A fitted model's guesses for materials that may not exist (not calculations).

We ran ML-r2SCAN+rVV10 on I4̄2d cadmium tin phosphide (110) on a Pbcn ditungsten carbide (101) substrate (remark: this method failed a lab check) and found that its W_sep is 2.90 J m⁻².
When P6₃/mmc cobalt(101̄0) on a P4₁2₁2 MgAs₄(100) substrate is calculated with ML-r2SCAN+rVV10 (remark: this method failed a lab check), the W_sep is 2.00 J m⁻².
We ran ML-r2SCAN+rVV10 on I4₁/amd tin(110) on a Pnnm indium monosulfide (010) substrate, lattice match 2 (remark: this method failed a lab check) and found that its W_sep is 0.92 J m⁻².
When F-43m BN(110) on Pnma BiF3(010) is calculated with ML-r2SCAN+rVV10 (remark: this method failed a lab check), the W_sep is 1.13 J m⁻².
We ran ML-r2SCAN+rVV10 on Pnma gadolinium scandate (001) on a F4̄3m ScNiBi(110) substrate (remark: this method failed a lab check) and found that its W_sep is 2.09 J m⁻².
When R3̄ Ba₂BiSbO₆(011̄2) on a Pm3̄m Ca₃SnO(110) substrate is calculated with ML-r2SCAN+rVV10 (remark: this method failed a lab check), the W_sep is 1.60 J m⁻².
When Pm3̄m strontium titanate (100) on a P6/mmm YCo₅(112̄1) substrate is calculated with ML-r2SCAN+rVV10 (remark: this method failed a lab check), the W_sep is 2.59 J m⁻².
We ran ML-r2SCAN+rVV10 on I4/mcm Ir₃Si(001) on an I4/mcm Ta₅Ge₃(110) substrate, lattice match 2 (remark: this method failed a lab check) and found that its W_sep is 5.88 J m⁻².
When I4/mmm titanium trialuminide (112) on a Pm3̄n niobium-tin(100) substrate is calculated with ML-r2SCAN+rVV10 (remark: this method failed a lab check), the W_sep is 3.36 J m⁻².
When Fm-3m CaF2(110) on Fm-3m MgO(100) is calculated with ML-r2SCAN+rVV10 (remark: this method failed a lab check), the W_sep is 0.65 J m⁻².
We ran ML-r2SCAN+rVV10 on P6₃/mmc Zr₃Al₃C₅(0001) on a Fm3̄m potassium hydride (110) substrate (remark: this method failed a lab check) and found that its W_sep is 0.98 J m⁻².
When Fm-3m NaCl(100) on Cmcm BaPdS2(110) is calculated with ML-r2SCAN+rVV10 (remark: this method failed a lab check), the W_sep is 0.29 J m⁻².
When Fddd BaAu₂P₄(001) on an Ia3̄ yttrium oxide (110) substrate is calculated with ML-r2SCAN+rVV10 (remark: this method failed a lab check), the W_sep is 1.13 J m⁻².
We ran ML-r2SCAN+rVV10 on Pmmn Cu3Sn(001) on Imm2 SrSi6N8(100) (remark: this method failed a lab check) and found that its W_sep is 1.52 J m⁻².
We ran ML-r2SCAN+rVV10 on F4̄3m copper(I) iodide (110) on a P6/mmm tantalum diboride (101̄1) substrate (remark: this method failed a lab check) and found that its W_sep is 0.80 J m⁻².
When Fm-3m Ag(111) on P4/nmm AgLaOS(001) is calculated with ML-r2SCAN+rVV10 (remark: this method failed a lab check), the W_sep is 1.50 J m⁻².
We ran ML-r2SCAN+rVV10 on Cmc21 WP2(010) on Pnma SrZnO2(001) (remark: this method failed a lab check) and found that its W_sep is 1.38 J m⁻².
When Immm CsS(011) on a Fm3̄m hafnium oxide (111) substrate is calculated with ML-r2SCAN+rVV10 (remark: this method failed a lab check), the W_sep is 0.21 J m⁻².
We ran ML-r2SCAN+rVV10 on 4H silicon carbide (112̄0) on a P4/nmm Ba₂OTe(001) substrate (remark: this method failed a lab check) and found that its W_sep is 0.67 J m⁻².
When P3̄m1 Co₂AlSi₂(011̄1) on a F4̄3m ScNiSb(110) substrate, lattice match 2 is calculated with ML-r2SCAN+rVV10 (remark: this method failed a lab check), the W_sep is 2.32 J m⁻².
When Cmcm CaAg(001) on a Fm3̄m germanium telluride (110) substrate is calculated with ML-r2SCAN+rVV10 (remark: this method failed a lab check), the W_sep is 1.48 J m⁻².
We ran ML-r2SCAN+rVV10 on P6₃/mmc AuSn(101̄1) on a P6₃/mmc tungsten disulfide (0001) substrate (remark: this method failed a lab check) and found that its W_sep is 0.44 J m⁻².
When I4/mmm strontium peroxide (001) on an I4̄2d cadmium silicon arsenide (101) substrate is calculated with ML-r2SCAN+rVV10 (remark: this method failed a lab check), the W_sep is 0.52 J m⁻².
We ran ML-r2SCAN+rVV10 on Fm3̄m sodium iodide (100) on a P4₂/mmc platinum(II) sulfide (110) substrate (remark: this method failed a lab check) and found that its W_sep is 0.53 J m⁻².
We ran ML-r2SCAN+rVV10 on Cc copper germanium selenide (010) on a Pnma antimony trisulfide (100) substrate (remark: this method failed a lab check) and found that its W_sep is 0.32 J m⁻².
We ran ML-r2SCAN+rVV10 on Pm3̄m TiRe(111) on a Pnma nickel monosilicide (011) substrate, lattice match 3 (remark: this method failed a lab check) and found that its W_sep is 4.76 J m⁻².
We ran ML-r2SCAN+rVV10 on Pm3̄n V₃Sn(100) on a Fm3̄m lithium telluride (111) substrate, lattice match 2 (remark: this method failed a lab check) and found that its W_sep is 0.95 J m⁻².
We ran ML-r2SCAN+rVV10 on Cmcm LaRh(111) on P41212 SiO2(100), fit 3 (remark: this method failed a lab check) and found that its W_sep is 3.15 J m⁻².
We ran ML-r2SCAN+rVV10 on P6/mmm LaZn₅(0001) on a P6₃/mmc tungsten diboride (0001) substrate (remark: this method failed a lab check) and found that its W_sep is 4.18 J m⁻².
We ran ML-r2SCAN+rVV10 on I4̄2d silver gallium selenide (101) on a P4̄m2 Ga₂AsP(100) [zincblende (110)] substrate (remark: this method failed a lab check) and found that its W_sep is 0.70 J m⁻².
When Cmcm zirconium disilicide (010) on a F4̄3m copper(I) iodide (110) substrate is calculated with ML-r2SCAN+rVV10 (remark: this method failed a lab check), the W_sep is 1.35 J m⁻².
We ran ML-r2SCAN+rVV10 on P63/mmc Zn(0001) on P-3m1 HfSe2(0001) (remark: this method failed a lab check) and found that its W_sep is 0.46 J m⁻².